Calculated results with some random noise added

According to approximate HSE06, the nearest-neighbour pair of the Si_Hf substitutional defect and La at a site normally held by Hf in monoclinic HfO2 (space group P21/c) has a depth of the 0/-1 level below the CBM of 3.98 eV.